# Values estimated by a neural network (not calculations)

[ML-r2SCAN meta-GGA] Zn3MgTe4 (P-43m): optical dielectric constant calculated with r2SCAN = 6.97